Estimated by a model fitted to DFT

orthorhombic SrHfO₃ (001)/rhombohedral CaSnO₃ (10-14) by ML-r2SCAN+rVV10 → work of separation 2.11 J/m^2
R-3m PtCoO2(0001) on P3121 GeO2(10-11) by ML-r2SCAN+rVV10 (remark: this method failed a lab check: work of separation) → work of separation 3.92 J/m^2
cubic YRh₂ (111)/cubic ThN (111) by ML-r2SCAN+rVV10 → work of separation 3.03 J/m^2
tetragonal SrGa₄ (112)/cubic LaS (100) by ML-r2SCAN+rVV10 → work of separation 1.06 J/m^2
tetragonal Sn (100)/orthorhombic Sc₂Te₃ (001) by ML-r2SCAN+rVV10 (remark: this method failed a lab check: work of separation) → work of separation 0.54 J/m^2
hexagonal MgTe (10-10)/tetragonal HfO₂ (001) by ML-r2SCAN+rVV10 → work of separation 0.69 J/m^2
cubic V₃Sb (111)/cubic YNi₂ (100) by ML-r2SCAN+rVV10 → work of separation 3.57 J/m^2
I41/amd TiO2(101) on F-43m CuCl(110) by ML-r2SCAN+rVV10 → work of separation 0.69 J/m^2
hexagonal Ti₅Si₃ (10-10)/SiC (110) [F-43m] by ML-r2SCAN+rVV10 (remark: this method failed a lab check: work of separation) → work of separation 4.37 J/m^2
cubic ZnRh₂O₄ (100)/tetragonal NdOBr (001) by ML-r2SCAN+rVV10 → work of separation 1.14 J/m^2
orthorhombic Cu₂HgSiS₄ (110)/4H SiC (10-10) by ML-r2SCAN+rVV10 → work of separation 1.83 J/m^2
Ca (111) in contact with Co2Si-structured Ni₂Si (210) by ML-r2SCAN+rVV10 (remark: this method has passed no lab check, and failed one on pairs that react) → work of separation 2.41 J/m^2
P42/mnm MnO2(100) on F-43m BeS(110) by ML-r2SCAN+rVV10 → work of separation 0.77 J/m^2
rhombohedral BiI₃ (01-12)/tetragonal BaMoO₄ (112) by ML-r2SCAN+rVV10 → work of separation 0.44 J/m^2
cubic YPd₃ (111)/rhombohedral Ba₃V₂O₈ (0001) by ML-r2SCAN+rVV10 (remark: this method failed a lab check: work of separation) → work of separation 1.2 J/m^2
cubic Bi₂Ru₂O₇ (111)/rhombohedral GeSb₂Te₄ (0001) by ML-r2SCAN+rVV10 (remark: this method failed a lab check: work of separation) → work of separation 0.63 J/m^2